# Neural-network predictions for possibly hypothetical materials

| Formula | Theory | Remark | Interface separation energy [J m-2] |
|---|---|---|---|
| ruthenium (0001)/Sr-terminated strontium stannate (010) | ML-r2SCAN+rVV10 | this method failed a lab check | 1.0 |
| nickel (111)/hafnium carbide (110) | ML-r2SCAN+rVV10 | this method failed a lab check | 4.6 |
| osmium (0001)/magnesium oxide (001) | ML-r2SCAN+rVV10 | this method failed a lab check | 0.8 |
| Na(110) on ZrO2(210) (polar orthorhombic hafnia structure) | ML-r2SCAN+rVV10 | this method failed a lab check | 0.9 |
| strontium (001)/barium fluoride (110) | ML-r2SCAN+rVV10 | this method failed a lab check | 0.5 |
| gold (001)/strontium molybdate (001) | ML-r2SCAN+rVV10 | this method failed a lab check | 0.5 |
| sodium (110)/ceria (110) | ML-r2SCAN+rVV10 | this method failed a lab check | 1.5 |
| aluminum (001)/Pb-terminated lead titanate (100) | ML-r2SCAN+rVV10 | this method failed a lab check | 0.7 |